Estimated by a model fitted to DFT

| compound | symmetry | system | functional | remark | result |
|---|---|---|---|---|---|
| zinc-blende ZnSe | No. 216 | substitutional Al on the Zn site paired with a vacant Zn site (Al_{Zn}–Va_{Zn}) | ML-estimated hybrid DFT (HSE06) | shallow levels aren't counted | (0/−1) acceptor level below the conduction band 2.04 eV |
| zinc-blende gallium(III) phosphide | - | substitutional As on the P site paired with interstitial Cu (As_{P}–Cu_{i}) | ML-hybrid DFT (HSE06) | shallow levels aren't counted | (+1/−1) transition level below the conduction band 0.36 eV |
| monoclinic hafnium dioxide | No. 14 | substitutional Ta on the Hf site paired with interstitial Mn (Ta_{Hf}–Mn_{i}) | ML-estimated hybrid DFT (HSE06) | shallow levels aren't counted | (+4/+3) transition level below the conduction band 3.87 eV |
| monoclinic ZrO2 | P21/c | vacancy of Zr next to interstitial F | ML-estimated hybrid DFT (HSE06) | shallow levels aren't counted | (−3/−5) transition level below the conduction band 2.5 eV |
| wurtzite gallium(III) nitride | - | substitutional As on the N site paired with substitutional F on the N site (As_{N}–F_{N}) | estimated hybrid DFT (HSE06) | shallow levels aren't counted | (+2/0) transition level below the conduction band 0.83 eV |
| bixbyite indium sesquioxide | No. 206 | substitutional C on the O site paired with interstitial O (C_{O}–O_{i}) | ML-predicted hybrid DFT (HSE06) | shallow levels aren't counted | (+5/+4) transition level below the conduction band 2.03 eV |
| diamond-cubic Ge | Fd-3m | W on Ge's site next to a vacancy of Ge | ML-hybrid DFT (HSE06) | shallow levels aren't counted | (−1/−2) double acceptor level below the conduction band 0.29 eV |
| diamond cubic elemental silicon | - | substitutional Sn impurity paired with interstitial Fe (Sn_{Si}–Fe_{i}) | estimated hybrid DFT (HSE06) | shallow levels aren't counted | (+1/0) donor level below the conduction band 0.35 eV |